monoclinic intermetallic W<sub>2</sub>CoPt<sub>8</sub> (C2/m); ML-r²SCAN; shear modulus of elasticity 107 GPa
KCl (001) with a Zn (0001) overlayer; ML-r2SCAN+rVV10 with HSE06 band edges; Schottky barrier height for electrons 3.03 eV
Li<sub>2</sub>SiO<sub>3</sub> (100) with a Co (0001) overlayer; ML-r2SCAN+rVV10 with HSE06 band edges; Schottky barrier height for electrons 3.41 eV
hexagonal ScIn<sub>3</sub>Zr<sub>2</sub>Se<sub>10</sub> (scandium indium zirconium selenide) (P6<sub>3</sub>mc); ML-r2SCAN+rVV10; shear modulus of elasticity 18.2 GPa
triclinic CsRb<sub>5</sub>PtI<sub>4</sub>Br<sub>6</sub> (P-1); ML-r2SCAN+rVV10 (remark: without LO-TO splitting); highest phonon wavenumber at q = 0 (without LO–TO splitting) 191 cm^-1
orthorhombic Ge<sub>2</sub>Se (Cmcm); ML-r2SCAN+rVV10; shear modulus of elasticity 24.0 GPa
Hf2CrGe2 (P4/mbm); ML-r²SCAN; E<sub>f</sub> -0.54 eV/atom
cubic Rh (Fm-3m), Mg at infinite dilution; ML-r²SCAN; solution energy relative to the elemental solute -0.83 eV
orthorhombic CuPbCl<sub>3</sub> (copper lead chloride) (Pnma); ML-r2SCAN+U+rVV10; shear modulus of elasticity 13.6 GPa
monoclinic FeCuSb (iron copper antimonide) (C2/m), (40-1) surface; ML-r²SCAN; work function Φ 4.50 eV
tetragonal YGd<sub>2</sub>Si<sub>2</sub> (yttrium gadolinium silicide) (P4/mbm), (210) surface; ML-r²SCAN; surface energy σ 1.37 J m⁻²
Mo2C on CdS(0001); ML-r²SCAN; specific interface energy γ<sub>i</sub> 1.07 J m⁻²
cubic intermetallic Pd<sub>2</sub>TaGa(110) slab (Fm-3m); ML-r²SCAN; work function Φ 4.56 eV
trigonal intermetallic Sr<sub>2</sub>Ni(01-14) slab (P-3m1); ML-r2SCAN+rVV10; work function Φ 2.60 eV
a-Si<sub>0.61</sub>Mg<sub>0.39</sub>O<sub>1.21</sub>N<sub>0.27</sub>; ML-r²SCAN (remark: a learned potential made the glass); energy of formation per atom -2.55 eV/atom
tetragonal Cs<sub>6</sub>Lu<sub>3</sub>H<sub>3</sub>I<sub>3</sub>O<sub>7</sub> (I4<sub>1</sub>md); ML-r²SCAN; effective mass of holes 4.6 m₀
orthorhombic LiSr<sub>2</sub>GeGa<sub>3</sub>O<sub>9</sub> (Pbcn); ML-r²SCAN; ε<sub>∞</sub> (r2SCAN) 3.11
triclinic Na<sub>4</sub>CaV<sub>4</sub>SO<sub>12</sub> (P-1); ML-HSE; clamped-ion dielectric permittivity ε(∞) 3.17
tetragonal Li<sub>7</sub>HfTa<sub>7</sub>S<sub>7</sub>F<sub>32</sub> (P4/nmm); ML-r²SCAN; E<sub>f</sub> -3.09 eV/atom
amorphous Si64Zn25Mo11 oxide; ML-r2SCAN with HSE06's shift (remark: a learned potential made the glass; this method failed a lab check); estimated Tauc gap 4.44 eV
junction between BiLu<sub>0.25</sub>Al<sub>0.75</sub>O<sub>3</sub> and NaNbO<sub>3</sub>, (001) orientation, at the in-plane lattice constant of KTa<sub>0.75</sub>Sb<sub>0.25</sub>O<sub>3</sub>; an ML model of a dielectric-dependent hybrid + SOC (remark: this method failed a lab check); valence band offset (first layer relative to the second layer) 0.34 eV
monoclinic Hf<sub>4</sub>Ta<sub>2</sub>Ga<sub>3</sub>C<sub>3</sub> (hafnium tantalum gallium carbide) (C2/c), (20-1) surface; ML-r²SCAN; surface energy σ 2.15 J m⁻²
As3KZn4 (No. 166); ML-r²SCAN; average electron effective mass 0.187 m₀
hexagonal intermetallic YMg<sub>4</sub>Mn<sub>24</sub>Rh<sub>3</sub> (P6<sub>3</sub>/mmc); ML-r²SCAN; E<sub>f</sub> -0.06 eV/atom